Values estimated by a neural network for known or invented materials:

ML-r²SCAN+rVV10 with HSE06 band edges run on TiSi(001) contact on RuSb2(010), lattice match 3 (remark: this method failed a lab check) finished: n-type barrier height = -0.15 eV
ML-r2SCAN run on hexagonal Li2Ca2Si2O7 (space group P6122, hexagonal) finished: formation energy = -3.04 eV per atom
ML-RPBE run on cubic ZrNbMoIr intermetallic (space group F-43m, cubic), (100) slab finished: RPBE adsorption energy of Cl = -2.29 eV
ML-r²SCAN+U run on tetragonal CaNi2O4 (calcium nickel oxide) (space group I41/amd, tetragonal) finished: G = 45.2 GPa
ML-r2SCAN run on rhombohedral SrTc2O8 (strontium technetium oxide) (space group R-3, rhombohedral) finished: predicted Eg = 3.69 eV
ML-r²SCAN+rVV10 with HSE06 band edges run on Fe(110) contact on SrTiO3(100) (remark: this method failed a lab check) finished: n-type barrier height = 0.37 eV
ML-r2SCAN run on MnCu7 (space group Fm-3m), (211) surface finished: E_surf = 1.74 J m-2
ML-r²SCAN+rVV10 with HSE06 band edges run on CaWO4(112) covered by Pd(001) finished: n-type barrier height = 1.91 eV